Si0.6875Ge0.3125/Si0.5Ge0.5 on GaAs(001) was studied in ML-HSE06 + spin-orbit coupling (remark: this method failed a lab check), where its conduction band lineup (Si<sub>0.5</sub>Ge<sub>0.5</sub> measured from Si<sub>0.6875</sub>Ge<sub>0.3125</sub>) equals 0.18 eV. O10H8I3N2Sb in P-1 was studied in ML-r2SCAN+rVV10, where its effective mass of a hole (m*<sub>h</sub>) equals 5.5 m₀. amorphous Ge36Te36Se28 was studied in ML-r2SCAN+rVV10 (remark: a learned potential made the glass), where its Young's modulus equals 21.0 GPa. Within ML-DFT-r2SCAN, an YPt<sub>2</sub> contact to In<sub>2</sub>AsP(001) is found to have a γ<sub>int</sub> of 0.26 J/m^2.